Machine-learning estimates, not calculations

With ML-r²SCAN+rVV10, we obtain for a hexagonal TaSi2 (10-11)/orthorhombic Y3TaO7 (010) stack (remark: this method failed a lab check: work of separation) a W_sep of 1.42 J m⁻².
Calculations on a cubic LaMg (110)/hexagonal PdTe (10-11) stack with ML-r²SCAN+rVV10 yield a W_sep of 2.34 J m⁻².
With ML-r²SCAN+rVV10, we obtain for a tetragonal ZrSiSe (001)/orthorhombic MgTi2O5 (110) stack (remark: this method failed a lab check: work of separation) a W_sep of 0.39 J m⁻².
Calculations on a hexagonal MgTe (11-20)/cubic BeSe (110) stack with ML-r²SCAN+rVV10 yield a W_sep of 0.21 J m⁻².
With ML-r²SCAN+rVV10, we obtain for a grossite CaAl4O7 (100)/cubic AlAs (100) stack a W_sep of 1.33 J m⁻².
With ML-r²SCAN+rVV10, we obtain for Pnma Ir2Si(100) on I4/mmm K2MgH4(001) (remark: this method failed a lab check: work of separation) a W_sep of 1.7 J m⁻².
With ML-r²SCAN+rVV10, we obtain for an orthorhombic LiC (101)/orthorhombic SrSi6N8 (010) stack a W_sep of 0.9 J m⁻².
With ML-r²SCAN+rVV10, we obtain for a β-Mo2N (001)/monoclinic TiO (20-1) stack a W_sep of 3.74 J m⁻².